Surrogate-model predictions

tetragonal Th2N2Te(101)/rhombohedral BaSiF6(11-20) was studied in ML-estimated r2SCAN+rVV10, where its separation work equals 0.6 J m-2.
Sr(001) on TiO2-ended SrTiO3(001) (cubic perovskite structure) was studied in ML-estimated r2SCAN+rVV10 (remark: this method failed a lab check: a work of adhesion's change between two substrates), where its ideal work of separation (W_sep) equals 1.9 J m-2.
Within ML-estimated r2SCAN+rVV10, orthorhombic YSi(010)/hexagonal PtSb(10-10) is found to have a separation work of 2.1 J m-2.
Within ML-estimated r2SCAN+rVV10, cubic TiIr3(110)/tetragonal Cu2HgGeS4(001) (remark: this method failed a lab check: work of separation) is found to have a separation work of 2.3 J m-2.
Within ML-estimated r2SCAN+rVV10, orthorhombic RuB2(110)/orthorhombic Pd7Se4(110) is found to have a separation work of 2.7 J m-2.
Within ML-estimated r2SCAN+rVV10, cubic Ba3SnO(110)/orthorhombic CaAg(001) is found to have a separation work of 0.8 J m-2.
hexagonal AuSn(0001)/cubic CoSi(100) was studied in ML-estimated r2SCAN+rVV10, where its separation work equals 2.4 J m-2.
Fm-3m LuS(100) on C2/m Ga2O3(100) was studied in ML-estimated r2SCAN+rVV10 (remark: this method failed a lab check: work of separation), where its separation work equals 0.9 J m-2.